These calculated values have been blurred a little, so none is exact

## wurtzite GaN, manganese in place of one gallium atom paired with a fluorine atom at an interstitial site
approximate HSE06 results
remark: Mn_Ga–F_i can rearrange into a lower defect; F_i can rearrange into a lower defect
binding energy for Mn_Ga(+1) + F_i(-1) → Mn_Ga–F_i(0): 1.51 eV

## monoclinic HfO2 in P21/c, lithium atom at an interstitial site beside titanium at a hafnium site
approximate HSE06 results
neutral complex dissociation energy: 3.33 eV

## silicon, vacancy of Si next to interstitial H
approximate HSE06 results
stabilization energy of the pair in v_Si(-1) + H_i(+1) → v_Si–H_i(0): 2.55 eV

## sapphire (Al2O3), Hf_Al-O_i pair
approximate HSE06 results
remark: the host may rearrange around O_i(+2)
Fermi-level-dependent binding energy at the valence band's top: -0.01 eV